Estimated by a model fitted to DFT

With ML-estimated DFT-HSE06, we obtain for chromium interstitial migration in InP (q = +2) a migration barrier of 0.98 eV.
Calculations on the V_Ge–Cu_i complex in rutile GeO2 (P4_2/mnm) with ML-DFT-HSE06 (remark: shallow levels aren't counted) yield a transition level above valence band (-1/-2) of 2.53 eV.
Calculations on As on C's site next to Be on Si's site in 3C-SiC (F-43m) with ML-estimated DFT-HSE06 yield a binding energy (positive if they attract) (Fermi level at the valence band's top) of 1.38 eV.
Calculations on tungsten interstitial migration in ordered crystalline InGaZnO4 (P2/m) (q = +2) with ML-DFT-HSE06 yield a migration barrier of 1.12 eV.
With ML-DFT-HSE06, we obtain for Ag on In's site next to Be on In's site in bixbyite In2O3 (Ia-3) (remark: shallow levels aren't counted) a transition level above valence band (-1/-2) of 1.88 eV.
With ML-predicted DFT-HSE06, we obtain for the Bi_Si–Re_Ge complex in zinc-blende SiGe (atomically ordered alloy) a binding energy (positive if they attract) (Fermi level at the conduction band's bottom) of 0.96 eV.
Calculations on the Lu_Ti–H_i complex in rutile (TiO2) with ML-predicted DFT-HSE06 yield a binding energy (positive if they attract) (between neutral defects) of 2.84 eV.
With ML-predicted DFT-r2SCAN, we obtain for copper interstitial migration in bixbyite Y2O3 (Ia-3) (q = 0) a migration barrier of 0.7 eV.
Calculations on the Nb_Hf–H_i complex in polar orthorhombic HfO2 (Pca2_1) with surrogate DFT-HSE06 (remark: shallow levels aren't counted) yield a transition level below conduction band (-1/-2) of 1.4 eV.
Calculations on Hf on B's site next to Si on B's site in BN (F-43m) with estimated DFT-HSE06 yield a binding energy (positive if they attract) (Hf_B(+1) + Si_B(+1) → Hf_B–Si_B(+2)) of -0.7 eV.
Calculations on vacancy-assisted diffusion of substitutional titanium on beryllium sites in wurtzite BeO (P6_3mc) (q = -2) with ML-DFT-r2SCAN yield a migration barrier of 2.29 eV.
With estimated DFT-HSE06, we obtain for the Al_Si–Cl_N complex in orthorhombic Si2N2O (Cmc2_1) a binding energy (positive if they attract) (Al_Si(-1) + Cl_N(+2) → Al_Si–Cl_N(+1)) of 2.15 eV.
With surrogate DFT-HSE06, we obtain for the Li_Al–Cr_i complex in AlN (remark: shallow levels aren't counted) a transition level above valence band (+1/0) of 1.34 eV.
With ML-predicted DFT-HSE06, we obtain for the Mo_Ga–O_N complex in GaN a binding energy (positive if they attract) (between neutral defects) of 0.55 eV.
Calculations on the Na_Si–Cu_i complex in quartz (SiO2) (P3_221) with ML-estimated DFT-HSE06 yield a binding energy (positive if they attract) (Na_Si(-3) + Cu_i(+1) → Na_Si–Cu_i(-2)) of 3.42 eV.
Calculations on the C_O–V_Mg complex in MgO with ML-estimated DFT-HSE06 yield a binding energy (positive if they attract) (C_O(-1) + v_Mg(-2) → C_O–v_Mg(-3)) of -0.79 eV.
Calculations on the Ti_Zr–Ti_Zr complex in monoclinic ZrO2 with ML-estimated DFT-HSE06 (remark: shallow levels aren't counted) yield a transition level above valence band (0/-1) of 3.68 eV.
Calculations on Ag on Si's site next to Ag on Si's site in diamond cubic Si (Fd-3m) with ML-predicted DFT-HSE06 (remark: shallow levels aren't counted) yield a transition level above valence band (-1/-2) of 1.05 eV.
With ML-DFT-HSE06, we obtain for the S_As–Be_i complex in AlAs a binding energy (positive if they attract) (between neutral defects) of 0.39 eV.
Calculations on the Be_Al–Be_i complex in corundum (Al2O3) with ML-predicted DFT-HSE06 yield a binding energy (positive if they attract) (Fermi level at the valence band's top) of -0.32 eV.
With ML-predicted DFT-HSE06, we obtain for Zr on Sc's site next to interstitial Na in cubic Sc2O3 (Ia-3) (remark: shallow levels aren't counted) a transition level above valence band (0/-1) of 5.66 eV.
Calculations on interstitial Ga next to interstitial Ga in beta-Ga2O3 (C2/m) with estimated DFT-HSE06 yield a binding energy (positive if they attract) (Ga_i(+1) + Ga_i(+1) + 2 e⁻ → Ga_i–Ga_i(0)) of 0.69 eV.
With surrogate DFT-HSE06, we obtain for vanadium interstitial migration in rutile SnO2 (P4_2/mnm) (q = +5) a migration barrier of 0.62 eV.
With ML-DFT-HSE06, we obtain for the Hf_Si–Sn_Si complex in beta-Si3N4 a binding energy (positive if they attract) (Fermi level at the conduction band's bottom) of -1.29 eV.